A fitted model's guesses for possibly hypothetical materials:

LaNaSeS [R3m] by ML-r2SCAN+rVV10 => estimated band gap 2.57 eV
Ga2CuSe2F4 [P42nm] by ML-r2SCAN+U => estimated band gap 0.57 eV